Machine-learning estimates, not calculations

{"formula": "4H-SiC", "case": "O_C substitutional defect paired with one Ga atom in place of a host C atom at nearest-neighbour distance", "xc": "estimated HSE06", "reaction energy gain for Ga_C(0) + O_C(+2) → Ga_C–O_C(+2) [eV]": 0.66}
{"formula": "alpha-Al2O3", "sg": "R-3c", "case": "V_Al vacancy paired with the Al vacancy", "xc": "ML-predicted HSE06", "binding energy (positive if they attract) (between neutral defects) [eV]": 1.46}
{"formula": "bulk 2H-WS2", "case": "F substituting for S with the Nb_W substitutional defect as its nearest neighbour", "xc": "ML-estimated HSE06", "remark": "shallow levels aren't counted", "0/-1 charge-state transition energy above the VBM [eV]": 1.24}
{"formula": "SiGe, ordered as zinc blende (the real alloy is random)", "case": "nearest-neighbor pair of a Cr atom at an interstitial site and Al at a Ge site", "xc": "surrogate HSE06", "neutral-state association energy [eV]": 1.44}
{"formula": "zinc-blende GaP", "case": "O interstitial paired with Ta on the Ga sublattice at nearest-neighbour distance", "xc": "estimated HSE06", "remark": "shallow levels aren't counted", "E(+2/+1) − E_VBM [eV]": 0.85}
{"formula": "CaF2", "sg": "Fm-3m", "case": "Mg on the Ca sublattice and the Se-on-F substitution side by side", "xc": "estimated HSE06", "binding energy (attraction positive) for Mg_Ca(+1) + Se_F(+3) → Mg_Ca–Se_F(+4) [eV]": 0.41}
{"formula": "Si-I", "case": "interstitial Cr next to interstitial H", "xc": "ML-HSE06", "remark": "shallow levels aren't counted", "+1/0 transition level relative to the CBM (downward) [eV]": 0.9}
{"formula": "monoclinic HfO2", "case": "Be interstitial adjacent to Ca substituting for Hf", "xc": "estimated HSE06", "binding energy (positive if they attract) (Ca_Hf(-2) + Be_i(+2) → Ca_Hf–Be_i(0)) [eV]": 1.49}
{"formula": "C", "sg": "Fd-3m", "case": "aluminum in place of one carbon atom paired with a fluorine interstitial", "xc": "ML-HSE06", "remark": "shallow levels aren't counted", "energy of the -1/-2 transition below the conduction band bottom [eV]": 2.1}
{"formula": "hexagonal La2O3", "case": "Al in place of one La atom next to a Si atom occupying a La site", "xc": "surrogate HSE06", "binding energy for Al_La(0) + Si_La(-1) → Al_La–Si_La(-1) [eV]": 0.33}
{"formula": "Ir", "sg": "Fm-3m", "case": "vacancy-assisted In on Ir sites (with V_Ir), fcc", "xc": "ML-predicted r2SCAN", "migration barrier [eV]": 2.71}
{"formula": "zinc-blende BAs", "case": "Al substituting for B next to O in place of one As atom", "xc": "ML-HSE06", "pair binding energy at total charge 0 [eV]": 1.37}
{"formula": "bixbyite In2O3", "case": "substitutional Be on the In site next to Al occupying one In site", "xc": "ML-estimated HSE06", "defect-pair binding energy for Al_In(0) + Be_In(0) → Al_In–Be_In(0) [eV]": 0.15}
{"formula": "bulk 2H-MoS2", "case": "W_Mo-S_i complex", "xc": "surrogate HSE06", "pair binding energy for a Fermi level at the valence band's top [eV]": 0.15}
{"formula": "α-quartz SiO2", "case": "P at a site normally held by O and substitutional N on the O site on neighbouring sites", "xc": "ML-predicted HSE06", "binding energy (positive if they attract) (N_O(0) + P_O(0) → N_O–P_O(0)) [eV]": 2.39}
{"formula": "zinc-blende ZnSe", "sg": "F-43m", "case": "F_i-Ni_i pair", "xc": "ML-predicted HSE06", "binding energy of the neutral pair [eV]": 1.43}
{"formula": "β-Ga2O3", "case": "Ga_i interstitial beside a cobalt interstitial", "xc": "ML-estimated HSE06", "binding energy (positive if they attract) (Fermi level at mid-gap) [eV]": -1.41}
{"formula": "β-Si3N4", "case": "substitutional Ag on the Si site paired with interstitial H at nearest-neighbour distance", "xc": "ML-predicted HSE06", "remark": "shallow levels aren't counted", "transition level above valence band (0/-1) [eV]": 1.4}
{"formula": "w-AlN", "case": "In on Al's site next to S on N's site", "xc": "ML-estimated HSE06", "remark": "shallow levels aren't counted", "ε(+1/0) above the valence band maximum [eV]": 5.02}
{"formula": "bixbyite Y2O3", "case": "Ca_Y-Sc_Y complex", "xc": "ML-predicted HSE06", "remark": "shallow levels aren't counted", "transition level for +1/0 relative to the VBM [eV]": 0.62}
{"formula": "TiO2", "case": "Fe substituting Ti and migrating via a Ti vacancy with charge 0, anatase", "xc": "surrogate r2SCAN", "activation energy for migration [eV]": 2.38}
{"formula": "ZnO", "case": "Br_O–V_O complex [+3], wurtzite", "xc": "ML-predicted r2SCAN", "kinetic barrier to long-range diffusion [eV]": 1.61}
{"formula": "zinc-blende InP", "sg": "F-43m", "case": "nearest-neighbour configuration of one Ga atom in place of a host P atom and substitutional Cl on the P site", "xc": "ML-HSE06", "remark": "shallow levels aren't counted", "depth of the +2/+1 level below the CBM [eV]": 1}
{"formula": "Si2N2O", "sg": "Cmc21", "case": "0 state of the S_N–V_N complex, orthorhombic", "xc": "ML-predicted r2SCAN", "long-range migration barrier [eV]": 4.65}